According to an ML model of a learned potential, melt-quenched amorphous Si<sub>0.48</sub>Al<sub>0.45</sub>La<sub>0.07</sub>O<sub>1.47</sub>N<sub>0.18</sub> has a density of 2.9 g/cc.
At the ML-r2SCAN level, amorphous Co42Fe22B18Nb18 (remark: a learned potential made the glass; the modulus is about 15% above a fully relaxed glass's) shows an E of 174 GPa.
According to ML-r2SCAN, a neutral Ge vacancy in Ta2W3Ge6 (space group P63/mcm) (Ge-rich) has a formation energy of 0.2 eV.
At the ML-r2SCAN level, Sb<sub>3</sub>NbO<sub>4</sub>(PO<sub>4</sub>)<sub>4</sub> (space group P2<sub>1</sub>, monoclinic) shows a ΔH<sub>f</sub> of -2.1 eV/atom.
At the ML-r2SCAN level, TiAg<sub>4</sub>Zn (space group F-43m, cubic) shows a free-carrier plasma frequency of 2.8 eV.
According to ML-r2SCAN+rVV10, Ba<sub>8</sub>SN<sub>2</sub>O (space group P6<sub>3</sub>/mmc, hexagonal) has an elastic shear modulus of 6 GPa.
At the ML-r2SCAN+rVV10 level, Fm-3m LiBr(100) on P63/mmc SrIn2P2(10-10) (remark: this method failed a lab check) shows an ideal work of separation (W<sub>sep</sub>) of 0.3 J/m2.
At the ML-r2SCAN level, Y<sub>3</sub>P<sub>2</sub>Se (space group P3, trigonal) shows a r2SCAN plasma frequency of 3.7 eV.
According to ML-r2SCAN+rVV10, melt-quenched amorphous Te<sub>91</sub>Ta<sub>9</sub> (remark: a learned potential made the glass) has an energy of formation ΔE<sub>f</sub> of 0.0 eV/atom.
At the ML-r2SCAN level, the (100) surface plane of CaY<sub>8</sub>Mg<sub>7</sub>Sb<sub>16</sub> (space group Pmm2, orthorhombic) shows a surface energy per unit area of 0.6 J/m2.
According to ML-r2SCAN+rVV10, BaMn2Se3 (space group Cmcm) has a predicted E<sub>g</sub> of 1.5 eV.
At the ML-r2SCAN+rVV10 level, NbP (001) on top of YRh<sub>2</sub> (111) (remark: this method failed a lab check) shows an ideal work of separation (W<sub>sep</sub>) of 4.0 J/m2.
At the ML-r2SCAN level, CaGaSiN3 (space group Cc) (remark: without LO-TO splitting) shows a highest-frequency Γ mode without LO–TO splitting of 930 1/cm.
At the ML-HSE06 with spin-orbit coupling where it matters, over all directions level, SnTaO<sub>2</sub>N (space group P2<sub>1</sub>/c, monoclinic) shows a conduction-band effective mass of 0.7 m0.
At the ML-r2SCAN+rVV10 with HSE06 band edges level, Na in an interstitial position in SiSeS (space group P2<sub>1</sub>/c, monoclinic) (in the growth regime where the defect forms most readily) (remark: further charges may be stable) shows a defect formation energy at mid-gap of 0.7 eV.
According to ML-r2SCAN, Ag and Y on each other's sites in YAg2 (space group Imma) (charge: 0) has a defect formation energy E<sub>form</sub> of a closely spaced antisite pair of 1.9 eV.
According to ML-r2SCAN, quasi-harmonic to first order, niobium nitride (space group P-6m2, hexagonal) has an average linear CTE at 300 K (r2SCAN) of 4 10⁻⁶/K.
At the ML-r2SCAN+rVV10 level, the (211) surface plane of Sr<sub>4</sub>BiTe<sub>3</sub> (space group Pm-3m, cubic) shows a surface energy per unit area of 0.6 J/m2.
At the ML-r2SCAN level, PdPtHg<sub>2</sub> (space group I-4, tetragonal) shows a free-carrier plasma frequency of 5.6 eV.
According to ML-r2SCAN, Y6ZnSi2S14 (space group P3) has a high-frequency dielectric constant ε<sub>∞</sub> of 6.6.
According to ML-r2SCAN, Ba2NiSn6 (space group P-3m1) has a room-temperature resistivity of 43 μΩ cm.
According to ML-r2SCAN, quasi-harmonic to first order, Ca<sub>2</sub>Ti<sub>3</sub>O<sub>8</sub> (space group C2/m, monoclinic) has an average linear CTE at 300 K (r2SCAN) of 10 10⁻⁶/K.
According to ML-r2SCAN+U, with HSE06's ε∞, Cr<sub>4</sub>Ti<sub>5</sub>PbO<sub>18</sub> (space group P-1, triclinic) has a static k value of 33.
According to ML-r2SCAN with HSE06 band edges, the Nb<sub>2</sub>Se<sub>3</sub>–InGaP<sub>2</sub> (001) interface (remark: this method failed a lab check) has an n-type barrier height of 1.0 eV.
At the ML-r2SCAN level, orthorhombic zinc metasilicate pyroxene shows a static k value of 8.
According to ML-r2SCAN, the (01-12) surface of Sr3(LaO3)2 (space group R-3c) (from the bulk band edges) has an ionization potential of 3.6 eV.
According to ML-r2SCAN, melt-quenched amorphous ZnO-In<sub>2</sub>O<sub>3</sub>-SnO<sub>2</sub>-SiO<sub>2</sub> (molar ratio 71.5:11.7:8.9:7.8) (remark: a learned potential made the glass) has a static dielectric constant ε<sub>0</sub> of 13.
According to ML-r2SCAN+rVV10, amorphous Si53Y47 oxide (remark: a learned potential made the glass) has an E of 91 GPa.
According to ML-r2SCAN, the (331) surface plane of LiAgAl<sub>2</sub> (space group Fm-3m, cubic) has a work function of 3.7 eV.
At the ML-r2SCAN level, a crystalline V<sub>3</sub>Pt gate electrode on HfO<sub>2</sub>, with 7 O/nm² at the interface (remark: a learned potential made the glass) shows an ideal work of separation with unrelaxed surfaces of 3.1 J/m2.
According to ML-r2SCAN, the (001) surface plane of Lu<sub>3</sub>Sn<sub>2</sub>Cd (space group P4/mmm, tetragonal) has an energy of adsorption of H<sub>2</sub>O (r²SCAN meta-GGA) of -1.0 eV.
According to ML-r2SCAN+rVV10 with HSE06 band edges, the TiTe<sub>2</sub>/single-layer SnS junction (remark: this method failed a lab check) has an n-type barrier height of 1.7 eV.